Machine-learning estimates, not calculations

| Formula | Symmetry | System | Theory | Remark | Result |
|---|---|---|---|---|---|
| α-quartz O2Si | - | (P_O–Fe_i) defect complex | ML-estimated HSE06 | shallow levels aren't counted | (+/0) defect level above the top of the valence band 3.83 eV |
| diamond cubic Si | Fd-3m | S on Si's site next to interstitial Fe | ML-HSE06 | - | E_bind (neutral pair from neutral constituents, isolated defects minus complex) 0.96 eV |
| o-HfO2 | Pca21 | (P_O–Ni_i) defect complex | surrogate HSE06 | - | E_bind (P_O^{0} + Ni_i^{+} → (P_O–Ni_i)^{+}, isolated defects minus complex) 1.22 eV |
| BAs | F-43m | Si migration by the interstitial mechanism, zinc-blende, charge +1 | estimated HSE06 | - | migration barrier 1.52 eV |